Machine-learning estimates, not calculations

monoclinic ZrO2, complex of a vacancy on the Zr site and the Zr vacancy; ML-estimated HSE06 (remark: shallow levels aren't counted); -3/-4 ionization level above the VBM: 2.15 eV
theta-Al2O3, nearest-neighbour configuration of an empty O lattice site and substitutional P on the O site; ML-predicted HSE06 (remark: shallow levels aren't counted); transition level above valence band (+5/+3): 0.36 eV
4H-SiC, B_C-Pt_Si complex; ML-predicted HSE06 (remark: shallow levels aren't counted); +1/0 level, VBM-referenced: 0.69 eV
monoclinic HfO2, beryllium replacing a hafnium atom paired with a tantalum atom occupying a hafnium site; ML-predicted HSE06 (remark: shallow levels aren't counted); transition level for +2/+1 relative to the VBM: 0.51 eV